# Learned estimates of DFT results (not calculations)

bilayer AlGeS₃ / ML-r²SCAN+rVV10 (remark: this method failed a lab check) / work of separation W_sep: 0.250 J m-2
bilayer GeS₂ / ML-r²SCAN+rVV10 (remark: this method failed a lab check) / work of separation W_sep: 0.243 J m-2
bilayer CoPtTi₄ / ML-r²SCAN+rVV10 (remark: this method failed a lab check) / work of separation W_sep: 0.404 J m-2
bilayer GeAs2 / ML-r²SCAN+rVV10 (remark: this method failed a lab check) / work of separation W_sep: 0.319 J m-2
bilayer ZrTiS₄ / ML-r²SCAN+rVV10 (remark: this method failed a lab check) / work of separation W_sep: 0.296 J m-2
bilayer V₂NiSe₄ / ML-r²SCAN+rVV10 (remark: this method failed a lab check) / work of separation W_sep: 0.375 J m-2
bilayer ZnF₂ (space group 164) / ML-r²SCAN+rVV10 (remark: this method failed a lab check) / work of separation W_sep: 0.387 J m-2
bilayer LaTe₂S / ML-r²SCAN+rVV10 (remark: this method failed a lab check) / work of separation W_sep: 0.381 J m-2
bilayer HgB2S6 / ML-r²SCAN+rVV10 (remark: this method failed a lab check) / work of separation W_sep: 0.319 J m-2
bilayer TaNi₂Pt₃ / ML-r²SCAN+rVV10 (remark: this method failed a lab check) / work of separation W_sep: 0.419 J m-2
bilayer SnP₂S₆ / ML-r²SCAN+rVV10 (remark: this method failed a lab check) / work of separation W_sep: 0.245 J m-2
bilayer CdPSe₃ / ML-r²SCAN+rVV10 (remark: this method failed a lab check) / work of separation W_sep: 0.249 J m-2
bilayer SrHI / ML-r²SCAN+rVV10 (remark: this method failed a lab check) / work of separation W_sep: 0.251 J m-2
bilayer TaSe₂ / ML-r²SCAN+rVV10 (remark: this method failed a lab check) / work of separation W_sep: 0.359 J m-2
bilayer PtI4 / ML-r²SCAN+rVV10 (remark: this method failed a lab check) / work of separation W_sep: 0.267 J m-2
bilayer AlOF / ML-r²SCAN+rVV10 (remark: this method failed a lab check) / work of separation W_sep: 0.427 J m-2
bilayer P₂S₃ (space group 2) / ML-r²SCAN+rVV10 (remark: this method failed a lab check) / work of separation W_sep: 0.231 J m-2
bilayer BiSe₂O₅(OH) / ML-r²SCAN+rVV10 (remark: this method failed a lab check) / work of separation W_sep: 0.300 J m-2
bilayer ZrTlP2Se6 / ML-r²SCAN+rVV10 (remark: this method failed a lab check) / work of separation W_sep: 0.262 J m-2
bilayer SbGeI / ML-r²SCAN+rVV10 (remark: this method failed a lab check) / work of separation W_sep: 0.252 J m-2
bilayer Sc2S3 / ML-r²SCAN+rVV10 (remark: this method failed a lab check) / work of separation W_sep: 0.299 J m-2
bilayer LiAlCl₄O₁₂ / ML-r²SCAN+rVV10 (remark: this method failed a lab check) / work of separation W_sep: 0.286 J m-2
bilayer IrO₂I / ML-r²SCAN+rVV10 (remark: this method failed a lab check) / work of separation W_sep: 0.364 J m-2
bilayer AgGaTi₂Se₆ / ML-r²SCAN+rVV10 (remark: this method failed a lab check) / work of separation W_sep: 0.317 J m-2
bilayer InS / ML-r²SCAN+rVV10 (remark: this method failed a lab check) / work of separation W_sep: 0.244 J m-2
bilayer ScAgP₂Se₆ / ML-r²SCAN+rVV10 (remark: this method failed a lab check) / work of separation W_sep: 0.253 J m-2
bilayer Hf₅P₂Te₄ / ML-r²SCAN+rVV10 (remark: this method failed a lab check) / work of separation W_sep: 0.379 J m-2
bilayer Ni(ORb)₂ / ML-r²SCAN+rVV10 (remark: this method failed a lab check) / work of separation W_sep: 0.315 J m-2
bilayer ZrBr / ML-r²SCAN+rVV10 (remark: this method failed a lab check) / work of separation W_sep: 0.277 J m-2
bilayer Si2Te / ML-r²SCAN+rVV10 (remark: this method failed a lab check) / work of separation W_sep: 0.312 J m-2
bilayer FeBr2 / ML-r²SCAN+rVV10 (remark: this method failed a lab check) / work of separation W_sep: 0.214 J m-2
bilayer SiH / ML-r²SCAN+rVV10 (remark: this method failed a lab check) / work of separation W_sep: 0.155 J m-2